Within ML-r²SCAN+rVV10, Y6TeAs5 [C2/m] is found to have an interband ε2 at 5 eV of 9.2.
MnGaSi2 [Cmcm] was studied in ML-DFT (r2SCAN), where its interband ε2 at 5 eV equals 17.9.
Within ML-DFT (r2SCAN), rhombohedral Mg4PdAu2In [#166] is found to have an interband ε2 at 5 eV of 2.88.
Ba8Ge3Pd2Pt3 [Pmm2] was studied in ML-DFT (r2SCAN), where its interband ε2 at 5 eV equals 5.49.